Output of a DFT surrogate for possibly hypothetical materials (not first-principles results)

Calculations on ZnLa3Ge3 in Imm2 with ML-r²SCAN yield a ρ(300 K) of 111 uOhm cm.